Output of a DFT surrogate for possibly hypothetical materials.

rhombohedral MgZrTi10Nb4 in R3 by ML-DFT (r2SCAN) => mean interband ε2 from 800 to 2500 nm 56.7